Neural-network predictions for real and hypothetical materials (not first-principles results)

- AgTaO3/SrxPb1−xZrO3 (x = 0.5) heterostructure, strained to KNbO3 (001): an ML model of a dielectric-dependent hybrid with spin–orbit coupling (remark: this method failed a lab check) VBM of AgTaO3 relative to Sr0.5Pb0.5ZrO3 -0.40 eV
- Rh13Ge2 [P-1], (1-21) surface: ML-r²SCAN+rVV10 surface energy σ 2.29 J/m2
- Cd4 S5 Zn1(301) surface [I-4], from the bulk band edges: ML-r²SCAN+rVV10 ionization energy 6.30 eV
- YPdCuSn [F-43m], (110) surface: ML-r2SCAN meta-GGA work function φ 3.53 eV
- Cr10 Mg3 S20 Zn2 [P-3c1]: ML-r²SCAN+rVV10 estimated E_g 1.01 eV
- CsScF4 [Cmcm], (010) surface: ML-r²SCAN+rVV10 ionization energy 7.01 eV
- Zr3TiO8 [I-42m], interstitial H: ML-HSE06 hybrid DFT (remark: further charges may be stable) (+1/0) CTL above the VBM 4.10 eV
- F12 Hf1 Na3 Sb1(100) surface [Fm-3m]: ML-r2SCAN meta-GGA ionization energy 9.24 eV